# A fitted model's guesses for materials that may not exist

With ML-r2SCAN+rVV10 with HSE06 band edges, we obtain for monoclinic MoO2(010) on top of IrP3(100) (remark: this method failed a lab check) an n-type Schottky barrier of 0.93 eV. With ML-r2SCAN meta-GGA, we obtain for LaRh2Ag (R-3m) an E_form of -0.43 eV/atom. Calculations on a (151)-oriented surface of Pd5Pt4Ge (Cmmm) with ML-r2SCAN meta-GGA yield a vacuum work function of 5.23 eV. Calculations on a single silver impurity atom in Ir (Fm-3m) with ML-r2SCAN meta-GGA yield a solution energy relative to the elemental solute of 1.61 eV. Calculations on β-InScO3/β-Al1.5In0.25Ga0.25O3 on β-Ga2O3(001) with an ML model of a dielectric-dependent hybrid+SOC (remark: this method failed a lab check) yield a VBO (β-InScO3 − β-Al1.5In0.25Ga0.25O3) of 0.62 eV. With ML-HSE06 hybrid DFT, we obtain for the vacancy (VN) in N (Fd-3m) (remark: further charges may be stable) a (0/+1) defect level above the top of the valence band of 2.20 eV. Calculations on amorphous Sb20Ge11S69 with ML-r2SCAN+D3 (remark: a learned potential made the glass) yield an estimated band gap E_g excluding band-tail states of 1.94 eV. Calculations on BaZn2CuSn (I4mm) with ML-r2SCAN meta-GGA yield a plasma frequency of 4.61 eV. With ML-r2SCAN and r2SCAN+rVV10, we obtain for Lu2SeS2 (Pbcn) a total (electronic + ionic) dielectric constant of 14.3. Calculations on Sr3NiIr2N9 (P-3m1) with ML-r2SCAN+U yield a modulus of rigidity (G) of 70 GPa. Calculations on melt-quenched amorphous Zr24Si12As15S49 (at.%) with ML-r2SCAN+rVV10 (remark: a learned potential made the glass) yield an elastic modulus of 43.1 GPa. Calculations on LiNi2Bi (Fm-3m) with ML-r2SCAN+rVV10 yield an estimated E_g of 0.00 eV.